# Approximate values from a learned model for real and hypothetical materials (not simulated directly)

When Rh3Cu2As (space group P-3m1, trigonal) is calculated with ML-r2SCAN meta-GGA, the room-temperature resistivity is 11.1 μΩ·cm.
We ran ML-PBEsol with spin–orbit coupling on P2CuB (space group P4/mmm, tetragonal) and found that its room-temperature resistivity is 16.4 μΩ·cm.
When MgTi2N (space group P63/mmc, hexagonal) is calculated with ML-DFT (PBEsol), the room-temperature resistivity is 21.6 μΩ·cm.
When TaP (space group P-62m, hexagonal) is calculated with ML-PBEsol with spin–orbit coupling, the room-temperature resistivity is 18.9 μΩ·cm.
We ran ML-r2SCAN meta-GGA on MgCdGe (space group P1) and found that its room-temperature resistivity is 54 μΩ·cm.
We ran ML-r2SCAN meta-GGA on InSnTe2 (space group R-3m) and found that its room-temperature resistivity is 49 μΩ·cm.
We ran ML-r2SCAN meta-GGA on LaPd2Al3 (space group P6/mmm) and found that its room-temperature resistivity is 16.3 μΩ·cm.
When Ti4CN2 (space group Cmcm) is calculated with ML-PBEsol with spin–orbit coupling, the room-temperature resistivity is 39.1 μΩ·cm.
We ran ML-r2SCAN meta-GGA on Th6Si2CN (space group Pmmn) and found that its room-temperature resistivity is 77 μΩ·cm.
We ran ML-r2SCAN meta-GGA on YCuAuIn (space group F-43m) and found that its room-temperature resistivity is 21.7 μΩ·cm.
When Bi2PtPd (space group P-3m1, trigonal) is calculated with ML-r2SCAN meta-GGA, the room-temperature resistivity is 13.8 μΩ·cm.
We ran ML-DFT (PBEsol) on Ga3Hf2 (space group Fdd2, orthorhombic) and found that its room-temperature resistivity is 33.6 μΩ·cm.
When Pd3Zr5 (space group P63/mcm, hexagonal) is calculated with ML-r2SCAN meta-GGA, the room-temperature resistivity is 146 μΩ·cm.
We ran ML-r2SCAN meta-GGA on NbVPt4 (space group P6/mmm) and found that its room-temperature resistivity is 24.4 μΩ·cm.
When ZrScS (space group P4/nmm, tetragonal) is calculated with ML-PBEsol with spin–orbit coupling, the room-temperature resistivity is 45.0 μΩ·cm.
When Y2In2Co12Si7Ge4 (space group P-6) is calculated with ML-r2SCAN meta-GGA, the room-temperature resistivity is 32.0 μΩ·cm.
When In2CuSrGe (space group I4mm, tetragonal) is calculated with ML-r2SCAN meta-GGA, the room-temperature resistivity is 17.7 μΩ·cm.
We ran ML-DFT (PBEsol) on Ta2Si3Ir14 (space group C2/m, monoclinic) and found that its room-temperature resistivity is 41.9 μΩ·cm.
We ran ML-r2SCAN meta-GGA on HgNa3 (space group Fm-3m, cubic) and found that its room-temperature resistivity is 28.6 μΩ·cm.
When ThSbSe (space group P4/nmm) is calculated with ML-r2SCAN meta-GGA, the room-temperature resistivity is 30.1 μΩ·cm.
We ran ML-r2SCAN meta-GGA on HfTe3 (space group P21/m, monoclinic) and found that its room-temperature resistivity is 63 μΩ·cm.
We ran ML-r2SCAN meta-GGA on Al6Au8Cu3La2 (space group R-3m, rhombohedral) and found that its room-temperature resistivity is 28.8 μΩ·cm.
When Zn2Rh4HfP (space group P4/mmm, tetragonal) is calculated with ML-r2SCAN meta-GGA, the room-temperature resistivity is 21.9 μΩ·cm.
We ran ML-r2SCAN meta-GGA on Pt6Rh2Fe (space group P42/mnm, tetragonal) and found that its room-temperature resistivity is 14.0 μΩ·cm.